Approximate values: calculated results with some random noise added.

In the approximate r²SCAN description of germanium occupying the silicon site at the interface of GaP grown on (001)-oriented silicon (0.84×10¹⁴ cm⁻²), the shift in band alignment of GaP with respect to silicon is 0.0 eV.
Note on substitutional Sn on Ge or Si sites at the Ge/Si(001) interface (1.69×10¹⁴ cm⁻²): change in band offsets (germanium relative to silicon) with approximate r²SCAN is -0.02 eV.
The band offset shift (In₀.₅Al₀.₅As − InP) for B in place of Al or In at the interface of In0.5Al0.5As on InP(001) (1.43×10¹⁴ per cm²), according to approximate HSE, is about 0.0 eV.
The shift in band alignment of GaP with respect to silicon obtained with approximate r²SCAN for carbon occupying the silicon site at the interface of GaP grown on (001)-oriented silicon (0.84×10¹⁴ cm⁻²) is 0.02 eV.
The value we adopt for the approximate HSE shift in band alignment of Si₀.₅Ge₀.₅ with respect to silicon of the Si₀.₅Ge₀.₅/Si(111) heterojunction with C on an interfacial Ge or Si site (1.95×10¹⁴ cm⁻²) (remark: the alloy is an ordered stand-in) is -0.1 eV.
The entry for substitutional B on the Al or Ga site at the AlAs/GaAs(001) heterointerface (1.56×10¹⁴ cm⁻²) records the approximate r²SCAN band offset shift (AlAs − GaAs) as 0.0 eV.
The band offset shift (AlN − GaN) that approximate r²SCAN assigns to H_i at the AlN/GaN(0001) heterointerface (2.85×10¹⁴ cm⁻²) is -0.14 eV.
At the approximate r²SCAN level, the band offset shift (In₀.₅Ga₀.₅As − InP) for substitutional Sb on the As or P site at the In₀.₅Ga₀.₅As/InP(001) heterointerface (1.43×10¹⁴ cm⁻²) is 0.0 eV.
